SrSm2O4 [Fd-3m], neutral O vacancy, O-rich | ML-HSE06 | E<sub>form</sub> 6.65 eV
glassy WBaYON (22.6 at.% W, 5.4 at.% Ba, 1.8 at.% Y, 59 at.% O and 11.2 at.% N) | ML-r²SCAN with HSE06's shift (remark: a learned potential made the glass; this method failed a lab check) | estimated Tauc bandgap E<sub>g</sub> 3.73 eV
film of Cm AlGa<sub>3</sub>N<sub>4</sub>(010) [wurtzite (11-20)] on F-43m InP(111)B, lattice match 3 | ML-r²SCAN+rVV10 with HSE06 band edges | valence-band offset (AlGa<sub>3</sub>N<sub>4</sub> minus InP) -0.98 eV
amorphous Si51Al34Mo15 oxide | ML-r²SCAN (remark: a learned potential made the glass) | static relative permittivity ε<sub>r</sub> 5.68
In<sub>0.0625</sub>Al<sub>0.8125</sub>Ga<sub>0.125</sub>N/In<sub>x</sub>Al<sub>1−x</sub>N (x = 0.125) heterostructure grown on AlN(10−10) | ML-HSE06+SOC (remark: this method failed a lab check) | conduction-band offset (In<sub>0.125</sub>Al<sub>0.875</sub>N minus In<sub>0.0625</sub>Al<sub>0.8125</sub>Ga<sub>0.125</sub>N) -0.20 eV
strontium calcium platinum oxide (Sr<sub>3</sub>CaPtO<sub>6</sub>) [R-3c], (10-17) face | ML-r²SCAN | E<sub>ads</sub>(H) from r2SCAN -0.99 eV
Fddd TiSi<sub>2</sub>(111) grown on P-3m1 PtSe<sub>2</sub>(0001), lattice match 2 | ML-r²SCAN+rVV10 (remark: this method failed a lab check) | separation work 0.57 J/m^2
bismuth rhodium telluride (BiRh<sub>3</sub>Te<sub>5</sub>) [P2/m] | ML-r²SCAN | shear modulus μ 42.0 GPa
GaAs/In0.1875Al0.125Ga0.6875P on InP(001) | ML-HSE06+SOC (remark: this method failed a lab check) | conduction-band offset (In<sub>0.1875</sub>Al<sub>0.125</sub>Ga<sub>0.6875</sub>P minus GaAs) 0.31 eV
La<sub>8</sub>Al<sub>3</sub>In<sub>21</sub>Ni<sub>2</sub> intermetallic [P-1] | ML-r²SCAN | bulk modulus B 60 GPa
SnPbP<sub>2</sub>S<sub>6</sub> [P2<sub>1</sub>] | ML-r²SCAN+rVV10 | electron effective mass 1.19 m_e
glassy SiYMgON (30.1 at.% Si, 9.5 at.% Y, 1.6 at.% Mg, 24.1 at.% O and 34.7 at.% N) | ML-r²SCAN with HSE06's shift (remark: a learned potential made the glass; this method failed a lab check) | estimated Tauc bandgap E<sub>g</sub> 4.53 eV